Compound; Method; Remark; Hole barrier from the first layer into the second [eV]
Al₀.₁₂₅Ga₀.₈₇₅As–In₀.₈₇₅Al₀.₁₂₅P heterointerface grown on Zn₀.₈₇₅Cd₀.₁₂₅Se(001); ML-HSE06+SOC; this method failed a lab check; 0.39
Hg0.6875Mg0.3125S/In0.375Al0.625As0.5P0.5 on InP(001); ML-HSE06+SOC; this method failed a lab check; -0.60
InAs₀.₈₇₅Sb₀.₁₂₅–InAs₀.₇₅P₀.₂₅ heterointerface grown on GaSb(001); ML-HSE06+SOC; this method failed a lab check; 0.20
GaAs0.5Sb0.5/Cd0.9375Mg0.0625Se on InP(001); ML-HSE06+SOC; this method failed a lab check; 1.17